Surrogate-model predictions

estimated r2SCAN+rVV10 run on Ti5Si4(001) [P41212] grown on CdTe(110) [F-43m] (remark: this method failed a lab check: work of separation) finished: work of separation = 1.45 J m⁻²
estimated r2SCAN+rVV10 run on P63/mmc Ru(10-10) on Pnma LaAsTe(001) (remark: this method failed a lab check: work of separation) finished: work of separation = 2.27 J m⁻²
estimated r2SCAN+rVV10 run on Pa-3 PdSb2(111) on P6322 Ni3N(0001) finished: work of separation = 2.81 J m⁻²
estimated r2SCAN+rVV10 run on Bi(01-12) [R-3m] grown on KErTe2(10-14) [R-3m] (remark: this method failed a lab check: work of separation) finished: work of separation = 0.49 J m⁻²
estimated r2SCAN+rVV10 run on WSe2(0001) [P63/mmc] grown on ScPO4(100) [I41/amd] finished: work of separation = 0.32 J m⁻²
estimated r2SCAN+rVV10 run on LaMg(110) [Pm-3m] grown on Na2O(111) [Fm-3m] (remark: this method failed a lab check: work of separation) finished: work of separation = 0.81 J m⁻²
estimated r2SCAN+rVV10 run on ScAs(100) [Fm-3m] grown on CrB4(100) [Pnnm] finished: work of separation = 3.07 J m⁻²
estimated r2SCAN+rVV10 run on Pnma FeB(110) on I-42d CuAlTe2(110) (remark: this method failed a lab check: work of separation) finished: work of separation = 1.38 J m⁻²